Formula	Space group	System	Theory	Result
monoclinic KYScTlS$_4$	#13	-	ML-r2SCAN	effective hole mass 0.52 m₀
monoclinic Sr$_2$TaZnW$_2$O$_{10}$	#7	-	ML-r2SCAN	effective hole mass 4.1 m₀
triclinic MnMoO$_3$(SO$_3$)·H$_2$O	#2	-	ML-r2SCAN+U	effective hole mass 9.7 m₀
monoclinic Ba$_{17}$O$_4$(AsO$_6$)$_2$(AsO$_4$)$_4$	#10	-	ML-r2SCAN+U	effective hole mass 11.0 m₀
orthorhombic MgHgO$_2$	#31	-	ML-r2SCAN+rVV10	effective hole mass 1.56 m₀
C6H4IClS	P21/c	-	ML-r2SCAN+rVV10	effective hole mass 4.6 m₀
K2Al2NpO6	C2/m	-	ML-r2SCAN	effective hole mass 38 m₀
monoclinic YSbCuSe$_3$	#11	-	ML-r2SCAN+rVV10	effective hole mass 1.15 m₀
monoclinic Cu$_2$Mg$_3$(PO$_4$)$_3$	#15	-	ML-r2SCAN	effective hole mass 12.3 m₀
rhombohedral Ba$_3$ZnGeO$_6$	#167	-	ML-r2SCAN	effective hole mass 3.3 m₀
orthorhombic Be$_4$InSbTe$_4$	#44	carriers: holes	ML-HSE06 with spin-orbit coupling where it matters, averaged at 300 K, over all directions	HSE06 mean hole effective mass m$_h$* 0.310 m₀
monoclinic Cs$_2$Gd$_2$In$_6$O$_{13}$	#14	-	ML-r2SCAN	effective hole mass 6.1 m₀
monoclinic C$_{16}$H$_{18}$O$_4$	#14	-	ML-r2SCAN+rVV10	effective hole mass 7.0 m₀
LaPoF	P63/mmc	-	ML-r2SCAN	effective hole mass 0.62 m₀
monoclinic BaSr$_2$Mn$_2$PbS$_6$	#14	-	ML-r2SCAN+rVV10	effective hole mass 4.2 m₀
GaSiO3	P-31m	-	ML-r2SCAN+rVV10, averaged at 300 K	⟨m$_h$*⟩ 0.82 m₀
Cs2Nb3Br9	C2/m	-	ML-r2SCAN+rVV10	effective hole mass 6.1 m₀
tetragonal Fr$_4$Na$_2$InRhF$_{12}$	#123	-	ML-r2SCAN	effective hole mass 31.5 m₀
monoclinic C$_{18}$H$_{17}$N$_3$O	#4	-	ML-r2SCAN+rVV10	effective hole mass 9.6 m₀
tetragonal ZnNi$_4$O$_5$	#82	-	ML-r2SCAN	effective hole mass 2.69 m₀
monoclinic Sn$_2$SeS$_3$	#6	-	ML-r2SCAN+rVV10	effective hole mass 0.87 m₀
triclinic Ba$_9$Sr$_6$Se$_7$O$_{36}$	#1	-	ML-r2SCAN	effective hole mass 11.7 m₀
orthorhombic AcInAgSb$_3$I$_2$O$_7$	#38	-	ML-r2SCAN	effective hole mass 0.82 m₀
triclinic KCu$_2$Mg$_2$V$_3$O$_{12}$	#2	-	ML-r2SCAN	effective hole mass 16.2 m₀